Estimates, from a fitted model

For each compound: ML-estimated elastic stiffness constant C44 [gigapascals]; ML-estimated enthalpy of formation ΔH_f [eV/atom]
Ce$_{0.52}$Nd$_{0.48}$: 21 -0.06
Ge0.818Gd0.182O1.909: 39 -2.3
CoClF: 12 -1.7
Zn$_{0.74}$Fe$_{0.18}$Mg$_{0.064}$Cu$_{0.016}$Co$_{1.99}$O$_{4}$: 100 -1.5
NbNa$_{7}$N$_{4}$: 28 -0.49
Cu$_{2}$Ti: 48 -0.11
F$_{2}$: 1.7 -0.22
Zr0.85Ce0.15Te2: 18 -1.1
Ti$_{0.35}$V$_{0.65}$: 31 -0.03
Si$_{0.61}$Ge$_{0.39}$: 73 -0.05
Mg$_{0.92}$Mn$_{0.08}$O$_{2}$H$_{2}$: 23 -1.9
Mn2.8Al0.05Ga0.95: 69 -0.17
SrZr2 [P63/mmc]: 17 0.04
Pt$_{4}$O: 44 -0.05
Ba3Si2H3Br11: 7.8 -1.5
Fe0.1Pd0.9: 90 -0.08
tetragonal Ge$_{4}$Ga [No. 87]: 36 0.02
Hg$_{2}$C$_{3}$BrF$_{4}$: 3.8 -0.8
Co2CuSn: 100 -0.01
SrNiPb$_{2}$O$_{6}$: 48 -1.5
Cr$_{3}$Yb: 49 0.07
La$_{1.97}$Nd$_{0.03}$C$_{2.931}$: 35 -0.34
LiBrO$_{3}$: 18 -0.74
AgKSO$_{4}$: 11 -1.6